Properties predicted by machine learning for possibly hypothetical materials (not calculations):

When Tl and Pd on each other's sites in CaPdTl4 [Pmma] (charge: 0) is calculated with ML-r²SCAN, the total energy change on exchanging the positions of two nearby atoms is 1.1 eV.

When the (104) surface of TiAu3 [P4/nmm] is calculated with ML-GGA-PBEsol, the electron work function is 4.8 eV.

We ran ML-r2SCAN+rVV10 on SrAl2Te4 [I422] and found that its effective hole mass is 0.6 mₑ.

We ran ML-r²SCAN on hexagonal AlFe2Si5Os2 [P6/mmm] and found that its free-carrier plasma frequency is 3.1 eV.

We ran ML-r2SCAN+rVV10 with HSE06 band edges on calcium selenide (100) (Fm-3m) grown on phosphorus (010) (Cmce) and found that its Ev(film) - Ev(substrate) is -0.6 eV.

When alumina covered by Ni3Bi, interfacial oxygen 4.5 nm⁻² is calculated with ML-r²SCAN (remark: a learned potential made the glass; this method failed a lab check), the EWF is 5.0 eV.

When a Mg-on-Sb substitution in rhombohedral antimony telluride [R-3m] is calculated with an ML model of the study of a defect (r2SCAN+rVV10, against HSE06's band edges) (remark: further charges may be stable), the defect formation energy E_f (EF at midgap, most favorable chemical potentials) is -0.3 eV.

We ran ML-HSE on triclinic EuSc2O4Br [P-1] and found that its high-frequency dielectric constant is 3.9.